Rough figures, taken from calculations and perturbed at random

approximate HSE gives the Al_Zr–Ge_Zr pair in monoclinic ZrO2 in P21/c an E_bind (neutral defects, isolated defects minus complex) of 0.66 eV.

approximate HSE gives a vacancy of Hf next to a vacancy of O in HfZrO4 in Pc (an ordered alloy) (remark: the host may rearrange around v_Hf–v_O(0); v_Hf(0) can rearrange into a lower defect; the host may rearrange around v_Hf(0); v_Hf can rearrange into a lower defect) an E_bind (neutral defects, isolated defects minus complex) of 6.74 eV.

approximate HSE predicts that the Li_Zn–H_i pair in InGaZnO4 in P2/m (long-range-ordered alloy) has an E_bind (E_F at the CBM, isolated defects minus complex) of 0.59 eV.

approximate HSE gives the B_Al–B_Al pair in AlN (remark: some electrons of B_Al–B_Al(-2) may be the host's own) an E_bind ((B_Al–B_Al)′′ formed from B_Al^{×} + B_Al^{×} + 2 e⁻, isolated defects minus complex) of 1.02 eV.

approximate HSE gives the Si_Ga–Sn_Ga pair in GaN an E_bind (E_F at midgap, isolated defects minus complex) of -0.61 eV.

approximate HSE predicts that Ca on Hf's site next to Sn on Hf's site in monoclinic HfO2 in P21/c (remark: the host may rearrange around Ca_Hf–Sn_Hf(0); the host may rearrange around Ca_Hf(0)) has an E_bind (neutral defects, isolated defects minus complex) of 0.39 eV.

approximate HSE predicts that the F_O–Sn_Ga pair in β-Ga2O3 has an E_bind ((F_O–Sn_Ga)^{×} formed from F_O^{•} + Sn_Ga^{•} + 2 e⁻, isolated defects minus complex) of 0.22 eV.

approximate HSE gives the Na_Zn–Li_i pair in ZnO (remark: a level of Na_Zn may be missing) an E_bind (neutral defects, isolated defects minus complex) of 3.93 eV.

approximate HSE predicts that C on Si's site next to P on Si's site in diamond cubic Si in Fd-3m has an E_bind (E_F at the CBM, isolated defects minus complex) of 0.09 eV.

approximate HSE predicts that the V_O–H_i pair in rutile SnO2 in P42/mnm (remark: the atom fills the vacancy) has an E_bind ((V_O–H_i)^{•} formed from V_O^{×} + H_i^{•}, isolated defects minus complex) of 0.62 eV.

approximate HSE gives the F_O–V_Al pair in corundum (Al2O3) (remark: v_Al can rearrange into a lower defect) an E_bind (neutral defects, isolated defects minus complex) of 8.3 eV.

approximate HSE predicts that the C_Si–C_Si pair in 4H-SiC in P63mc has an E_bind ((C_Si–C_Si)^{•} formed from C_Si^{×} + C_Si^{×} + h⁺, isolated defects minus complex) of 0.21 eV.

approximate HSE predicts that the Cl_S–V_S pair in zinc-blende ZnS in F-43m has an E_bind ((Cl_S–V_S)^{•} formed from Cl_S^{•} + V_S^{×}, isolated defects minus complex) of 0.33 eV.

approximate HSE gives the Al_Mg–Ti_Mg pair in MgO an E_bind ((Al_Mg–Ti_Mg)^{×} formed from Al_Mg^{•} + Ti_Mg^{×} + e⁻, isolated defects minus complex) of -0.01 eV.

approximate HSE predicts that the F_O–V_Sr pair in antiferrodistortive SrTiO3 (remark: sensitive to the host's soft mode; the perfect host can distort, which the reference lacks; the host may rearrange around F_O–v_Sr(+2); a lower state of F_O–v_Sr(+2) may be missing; the host may rearrange around v_Sr(0)) has an E_bind (Fermi level at the host's own trapped hole's level, isolated defects minus complex) of 0.24 eV.

approximate HSE gives the Cu_Ga–Te_As pair in GaAs an E_bind ((Cu_Ga–Te_As)^{×} formed from Cu_Ga′ + Te_As^{•}, isolated defects minus complex) of 0.43 eV.

approximate HSE gives the Sn_C–Sn_C pair in C in Fd-3m (remark: Sn_C–Sn_C(-2) may not be converged) an E_bind ((Sn_C–Sn_C)′′ formed from Sn_C^{×} + Sn_C^{×} + 2 e⁻, isolated defects minus complex) of -3.32 eV.

approximate HSE predicts that the N_S–Ta_Mo pair in 2H-MoS2 has an E_bind (E_F at the CBM, isolated defects minus complex) of 0.42 eV.

approximate HSE predicts that La on Hf's site next to Y on Hf's site in HfSiO4 in I41/amd (remark: a lower state of La_Hf–Y_Hf(+1) may be missing) has an E_bind ((La_Hf–Y_Hf)^{•} formed from La_Hf^{•} + Y_Hf^{×}, isolated defects minus complex) of 0.51 eV.

approximate HSE predicts that the Y_Ti–Y_Ti pair in anatase TiO2 has an E_bind (neutral defects, isolated defects minus complex) of 0.41 eV.

approximate HSE gives the Ti_In–O_i pair in bixbyite In2O3 in Ia-3 an E_bind ((Ti_In–O_i)′ formed from Ti_In^{•} + O_i′′, isolated defects minus complex) of 1.5 eV.

approximate HSE predicts that the Si_Ge–H_i pair in rutile GeO2 has an E_bind (neutral defects, isolated defects minus complex) of 0.27 eV.

approximate HSE gives N on Se's site next to a vacancy of Se in 2H-WSe2 in P63/mmc an E_bind ((N_Se–V_Se)^{×} formed from N_Se^{×} + V_Se^{×}, isolated defects minus complex) of 1.21 eV.

approximate HSE predicts that the Hf_Si–Zr_Si pair in α-quartz SiO2 in P3221 has an E_bind ((Hf_Si–Zr_Si)′ formed from Hf_Si^{×} + Zr_Si′, isolated defects minus complex) of 0.35 eV.